Estimates for ideal, clean interfaces

| Crystal | Theory | Remark | W_sep [J/m2] |
|---|---|---|---|
| film of Mn2Au(001) (I4/mmm) on RuGa2(111) (Fddd) | ML-predicted r2SCAN+rVV10 | this method failed a lab check: work of separation | 2.97 |
| film of SrCaGe(001) (Pnma) on CaS(100) (Fm-3m) | ML-predicted r2SCAN+rVV10 | - | 0.62 |
| Cmcm NbB(111) on R-3m CuRhO2(10-14) | ML-predicted r2SCAN+rVV10 | this method failed a lab check: work of separation | 3.58 |
| P-6m2 ZrTe(10-10) on P63/mmc Hf(0001) | ML-predicted r2SCAN+rVV10 | - | 2.32 |
| Fm-3m YSb(100) on Fm-3m CoSi2(111) | ML-predicted r2SCAN+rVV10 | - | 1.61 |
| film of PdCoO2(0001) (R-3m) on TiGa3(101) (I4/mmm) | ML-predicted r2SCAN+rVV10 | - | 4.56 |
| Fm-3m HfO2(111) on F-43m BN(110) | ML-predicted r2SCAN+rVV10 | - | 1.35 |
| P-3m1 Sb2Te(0001) on Pmmn Cu3Al(100) | ML-predicted r2SCAN+rVV10 | - | 1.16 |
| Bi(0001) on RuO2(101) (rutile structure) | ML-predicted r2SCAN+rVV10 | this method has passed no lab check, and failed one on pairs that react | 0.78 |
| film of CoSi2(110) (Fm-3m) on LaRh2(111) (Fd-3m) | ML-predicted r2SCAN+rVV10 | - | 3.09 |
| Pm-3m TbZn(100) on P42/mnm RuO2(110) | ML-predicted r2SCAN+rVV10 | - | 5.62 |
| P-62m TaN(10-10) on R-3m LaCuO2(11-20) | ML-predicted r2SCAN+rVV10 | this method failed a lab check: work of separation | 2.61 |
| film of Hf2Ge(101) (I4/mcm) on AgGaS2(101) (I-42d) | ML-predicted r2SCAN+rVV10 | this method failed a lab check: work of separation | 1.98 |
| film of ScSb(100) (Fm-3m) on MgI2(0001) (P-3m1) | ML-predicted r2SCAN+rVV10 | this method failed a lab check: work of separation | 0.16 |
| film of TiSe2(0001) (P-3m1) on Cs2HgO2(110) (I4/mmm) | ML-predicted r2SCAN+rVV10 | this method failed a lab check: work of separation | 0.34 |
| film of Sr(10-11) (P6_3/mmc) on CaZn2As2(10-11) (P-3m1) | ML-predicted r2SCAN+rVV10 | this method failed a lab check: work of separation | 1.33 |